Estimated by a model fitted to DFT

Calculations on a bcc K (110)/B2 HoRh (110) junction with ML-r2SCAN+rVV10 yield a work of separation of 0.8 J/m².
Calculations on R3m BaTiO3(11-20) on C2/c SrGa4O7(110) with ML-r2SCAN+rVV10 yield a work of separation of 1.5 J/m².
With ML-r2SCAN+rVV10, we obtain for a hexagonal Ti2AlC (0001)/cubic CuI (111)B junction (remark: this method failed a lab check: work of separation) a work of separation of 2.4 J/m².
With ML-r2SCAN+rVV10, we obtain for a hexagonal NbN (10-11)/CrB-type TaB (111) junction a work of separation of 4.4 J/m².
Calculations on a C15 PrMg2 (111)/cubic TbHg (111) junction with ML-r2SCAN+rVV10 yield a work of separation of 2.2 J/m².
Calculations on a hexagonal TaSi2 (10-11)/hexagonal ZrB2 (10-11) junction with ML-r2SCAN+rVV10 yield a work of separation of 3.2 J/m².
With ML-r2SCAN+rVV10, we obtain for P63/mmc Ti3SiC2(0001) on R-3 Ba2BiSbO6(10-11) (remark: this method failed a lab check: work of separation) a work of separation of 3.8 J/m².
Calculations on a cubic TlBr (110)/fluorite CaF2 (110) junction with ML-r2SCAN+rVV10 yield a work of separation of 0.7 J/m².
With ML-r2SCAN+rVV10, we obtain for a hcp Lu (10-10)/cubic NaF (100) junction (remark: this method failed a lab check: work of separation) a work of separation of 0.8 J/m².
Calculations on a cubic BaMoO3 (100)/hexagonal Hf (10-11) junction with ML-r2SCAN+rVV10 yield a work of separation of 3.7 J/m².
With ML-r2SCAN+rVV10, we obtain for Ni (111) on a SiO2 (100) (rutile type) substrate (remark: this method failed a lab check: a work of adhesion's change between two substrates) a work of separation of 0.6 J/m².
With ML-r2SCAN+rVV10, we obtain for an orthorhombic SrNbO3 (101)/cubic LaMg (100) junction a work of separation of 2.9 J/m².
With ML-r2SCAN+rVV10, we obtain for a cubic TaC (100)/B27-TiB (101) junction a work of separation of 3.5 J/m².
Calculations on Pm-3m NdB6(111) on Pmn21 Cu2ZnSiS4(110) with ML-r2SCAN+rVV10 (remark: this method failed a lab check: work of separation) yield a work of separation of 0.7 J/m².
Calculations on a trigonal ZrS2 (0001)/chalcopyrite AgGaTe2 (101) junction with ML-r2SCAN+rVV10 yield a work of separation of 0.2 J/m².
Calculations on a tetragonal TaO2 (110)/A-type Nd2O3 (01-11) junction with ML-r2SCAN+rVV10 (remark: this method failed a lab check: work of separation) yield a work of separation of 2 J/m².
With ML-r2SCAN+rVV10, we obtain for a fcc Au (111)/α-Zn2SiO4 (11-20) junction (remark: this method failed a lab check: work of separation) a work of separation of 0.9 J/m².
Calculations on a tetragonal HfH2 (112)/tetragonal CoPt (001) junction with ML-r2SCAN+rVV10 yield a work of separation of 3.6 J/m².
With ML-r2SCAN+rVV10, we obtain for a cubic HfN (100)/tetragonal NbTe4 (110) junction a work of separation of 1.1 J/m².
Calculations on Sc (0001) on an anti-CdI2-structured Ta2C (0001) substrate with ML-r2SCAN+rVV10 (remark: this method has passed no lab check, and failed one on pairs that react) yield a work of separation of 4.1 J/m².
With ML-r2SCAN+rVV10, we obtain for CuZn(110) on CeO2(110) (fluorite structure) (remark: this method failed a lab check: a work of adhesion's change between two substrates) a work of separation of 1.4 J/m².
With ML-r2SCAN+rVV10, we obtain for a trigonal La2O2S (0001)/hexagonal InN (0001)A junction a work of separation of 1.7 J/m².
Calculations on an orthorhombic ZrPtGe (101)/orthorhombic SrCaGe (001) junction with ML-r2SCAN+rVV10 (remark: this method failed a lab check: work of separation) yield a work of separation of 1.8 J/m².
Calculations on a cubic Ir (110)/hexagonal ScB2 (0001) junction with ML-r2SCAN+rVV10 yield a work of separation of 5.8 J/m².